{"formula": "VSPt2", "sg": "No. 139", "xc": "ML-r2SCAN meta-GGA", "imaginary permittivity ε″ at 633 nm": 23.1}
{"formula": "ordered UTe0.75S0.25", "sg": "No. 65", "xc": "ML-r²SCAN+rVV10", "imaginary permittivity ε″ at 633 nm": 10.5}
{"formula": "strontium nickel tin germanide (Sr2Ni3SnGe)", "sg": "No. 51", "xc": "ML-r2SCAN meta-GGA", "imaginary permittivity ε″ at 633 nm": 13.3}
{"formula": "aluminum zirconium selenide (AlZr4Se8)", "sg": "No. 166", "xc": "ML-r2SCAN meta-GGA", "imaginary permittivity ε″ at 633 nm": 8.7}
{"formula": "Ca-Ru-Ga compound CaRuGa5", "sg": "No. 123", "xc": "ML-r2SCAN meta-GGA", "imaginary permittivity ε″ at 633 nm": 22.6}
{"formula": "zirconium telluride (Zr2Te3)", "sg": "No. 12", "xc": "ML-r²SCAN+rVV10", "imaginary permittivity ε″ at 633 nm": 9.1}
{"formula": "BaAgSb", "sg": "P-62m", "xc": "ML-r2SCAN meta-GGA", "imaginary permittivity ε″ at 633 nm": 13.7}
{"formula": "strontium lithium aluminum germanide (Sr2Li4AlGe3)", "sg": "No. 115", "xc": "ML-r2SCAN meta-GGA", "imaginary permittivity ε″ at 633 nm": 8.3}
{"formula": "SrRhCu", "sg": "C2/m", "xc": "ML-r2SCAN meta-GGA", "imaginary permittivity ε″ at 633 nm": 17.2}
{"formula": "C49 hafnium digermanide", "xc": "ML-r2SCAN meta-GGA", "imaginary permittivity ε″ at 633 nm": 27.0}
{"formula": "Ba-Pd-Au compound Ba3PdAu3", "sg": "No. 44", "xc": "ML-r2SCAN meta-GGA", "imaginary permittivity ε″ at 633 nm": 10.7}
{"formula": "V-Ni-Zn compound VNi5Zn4", "sg": "No. 123", "xc": "ML-r2SCAN meta-GGA", "imaginary permittivity ε″ at 633 nm": 18.5}
{"formula": "CaPd2AsP", "sg": "No. 107", "xc": "ML-r2SCAN meta-GGA", "imaginary permittivity ε″ at 633 nm": 11.8}
{"formula": "hafnium tantalum nitride (Hf5TaN6)", "sg": "No. 12", "xc": "ML-r2SCAN meta-GGA", "imaginary permittivity ε″ at 633 nm": 5.5}
{"formula": "ThOs4B4", "sg": "P42/n", "xc": "ML-r2SCAN meta-GGA", "imaginary permittivity ε″ at 633 nm": 20.3}
{"formula": "Sr-Rh compound Sr13Rh2", "sg": "No. 2", "xc": "ML-r2SCAN meta-GGA", "imaginary permittivity ε″ at 633 nm": 7.1}